Predictions of a model fitted to DFT for possibly hypothetical materials:

We ran ML-r2SCAN+U on Ge2NiCoSi4O12 in C2 (at 300 K) and found that its median group velocity of heat-carrying phonons is 2.94 km/s.
We ran ML-r2SCAN+rVV10 on Cs2PdI2F4 in I4/mmm (at 300 K) and found that its median group velocity of heat-carrying phonons is 1.57 km/s.
We ran ML-DFT-r2SCAN on NbO(PO4) in P4/n (at 300 K) and found that its median group velocity of heat-carrying phonons is 3.45 km/s.
When La4BeZn3P4O4 in C2/m (T = 300 K) is calculated with ML-DFT-r2SCAN, the median group velocity of heat-carrying phonons is 2.65 km/s.
When calcium cadmium fluoride (CaCd2F6) in C2/m (T = 300 K) is calculated with ML-DFT-r2SCAN, the median group velocity of heat-carrying phonons is 2.17 km/s.
We ran ML-r2SCAN+U+rVV10 on cobalt manganese oxide (CoMn5O12) in C2/m (T = 300 K) and found that its median group velocity of heat-carrying phonons is 5.33 km/s.
We ran ML-DFT-r2SCAN on Gd3ReO7 in Amm2 (at 300 K) and found that its median group velocity of heat-carrying phonons is 2.54 km/s.
When Nd2Y3Bi4Br3O12 in P2/c (T = 300 K) is calculated with ML-DFT-r2SCAN, the median group velocity of heat-carrying phonons is 1.89 km/s.